According to ML-r2SCAN+rVV10, the InGeSb (121) surface (Pnma) has a surface energy per unit area of 0.63 J/m². According to ML-DFT-r2SCAN, the CsTiO3 (121) surface (P-1) has a surface energy per unit area of 0.35 J/m². At the ML-r2SCAN+U level, the AgRb2MoF6 (211) surface (Fm-3m) shows a surface energy per unit area of 0.42 J/m². According to ML-DFT-r2SCAN, the KPbBSe2O8 (010) surface (Cc) has a surface energy per unit area of 0.34 J/m². According to ML-r2SCAN+U, the YPd6O8 (110) surface (Fm-3m) has a surface energy per unit area of 1.29 J/m². According to ML-DFT-r2SCAN, the MgPtAl5 (101) surface (P4/mmm) has a surface energy per unit area of 1.06 J/m². According to ML-DFT-r2SCAN, the (211) surface of Nb4Ni3Fe (Im-3m) has a surface energy per unit area of 2.33 J/m². According to ML-DFT-r2SCAN, the Pr2Ir3Zn (11-23) surface (R-3m) has a surface energy per unit area of 1.50 J/m². According to ML-DFT (LDA), the Zr3Ir2Zn (100) surface (Pmma) has a surface energy per unit area of 1.85 J/m². At the ML-r2SCAN+U+rVV10 level, the Ca2Mg9Cr10O32 (011) surface (C2221) shows a surface energy per unit area of 1.38 J/m². At the ML-DFT-r2SCAN level, the (0001) surface of Hf2ON (R-3m) shows a surface energy per unit area of 1.09 J/m². At the ML-DFT-r2SCAN level, the Ce5Cu19P12 (10-10) surface (P31m) shows a surface energy per unit area of 1.06 J/m².